Estimates, from a fitted model

For each compound: ML-estimated band gap [electronvolts]; ML-estimated high-frequency dielectric constant; ML-estimated shear modulus μ [GPa]
Sr3P3O10Br, 6.7 2.71 34.9
K2As2WO9, 3.5 2.99 23.2
La2CoSiO6, 2.7 4.18 71
SnZr0.1Ge0.9Se3 (Pnma), 1.4 10.2 14.6
Ba0.2Sr0.8Er2S4 (No. 62), 2.9 5.5 35.2
Ce(AsS2)3, 1.5 8.2 17.8
Mo7V3O19, 0.59 7.9 87
Mg0.4Ca0.6H2, 3.9 4.07 36.5
Sr(MnN)2, 1.0 8.4 61
Na0.7Li0.3Ag3Ir2O6, 0.8 8.4 30.0
Ba2Sb2O7, 3.8 3.71 71
MgGeAs1.7N0.3, 1.4 9.3 31.7
H1.2Cr0.99Hf0.8O4, 2.9 4.41 84
Ag0.96Cu3.04Bi5PbS11 (No. 12), 0.65 14.4 22.1
Co2FFeO3, 2.1 4.68 54
NaAlS2, 4.3 3.83 15.2
CsMg2Nb3O10, 3.7 3.84 48.2
Cr4Bi3S10, 0.66 11.6 35.8
BaGd2MgO5, 5.1 4.11 70
Hg2SSe0.97Te0.03, 0.59 9.7 15.4
K1.2Na0.8TiCu2S4, 1.9 5.2 19.3
Tl4Sn5Bi8Se24, 0.60 14.8 16.7
BaZr0.2Hf0.8N2, 2.0 6.3 48.8
Cs2NaCrCl6, 2.9 2.92 11.4
LaIn3O6, 3.2 4.17 60
Ru0.98Rh0.02Te1.9, 0.32 17.5 79
KInNb2S7 (No. 5), 1.8 6.3 14.6
BaRe0.92H9W0.08, 3.2 3.80 15.7
Eu3Ge2Se4S, 1.4 8.2 23.8
Ga2Se2.95S0.05, 2.2 6.7 22.2
DyP4, 0.66 11.4 42.7
KAgS0.5O0.5, 1.9 4.20 14.6